In0.25Ga0.75As/Ge on GaAs(110) | ML-HSE06 + spin-orbit coupling (remark: this method failed a lab check) | band offset VBM(In$_{0.25}$Ga$_{0.75}$As) − VBM(Ge) -0.4 eV
Rb2SrZn2S4 (C2/m) | ML-r2SCAN+rVV10 | G-modulus 19 GPa